Estimated by a model fitted to DFT

## BaNb4O6(100) on a CoSi2(110) substrate
surrogate r²SCAN+rVV10 results
work of separation: 2.77 J/m²

## ThOTe(001) on a RbI(100) substrate
surrogate r²SCAN+rVV10 results
work of separation: 0.18 J/m²

## Nb2Se3(10-1) on a Si(111) substrate
surrogate r²SCAN+rVV10 results
remark: this method failed a lab check: work of separation
work of separation: 1.18 J/m²

## Pm-3m ScRh3(100) on I-42d CuInS2(101)
surrogate r²SCAN+rVV10 results
remark: this method failed a lab check: work of separation
work of separation: 2.61 J/m²